Neural-network predictions for known or invented materials

| Formula | Symmetry | Functional | Resistivity times mean free path along worst axis [×10⁻¹⁶ Ω m²] |
|---|---|---|---|
| Al3La2SnZn4 | P-4m2 | ML-DFT-r2SCAN | 42.2 |
| As13Hf3Ni15Pd3Zr3 | Pmma | ML-DFT-r2SCAN | 62 |
| CaPt2AlGa | P4/nmm | ML-DFT-r2SCAN | 23.3 |
| La9Mg4RhRuSn2 | P3m1 | ML-DFT-r2SCAN | 46.6 |
| Ba2Ge4Pd6Si8Sr | Cmcm | ML-DFT-r2SCAN | 70 |
| Ga2NiTi2 | P4/mbm | ML-DFT-r2SCAN | 37.9 |
| Cd2Co2Mg6NiZn2 | C2 | ML-DFT-r2SCAN | 33.8 |
| Zr3Nb5B20Mo2 | R3m | ML-DFT-r2SCAN | 15.0 |